Estimates from a network trained on simulations for possibly hypothetical materials (not first-principles results):

Crystal & Symmetry & Functional & ρ [g cm⁻³] \\
\hline
PbSnPt$_{2}$ & P4/mmm & ML-r2SCANh & 15 \\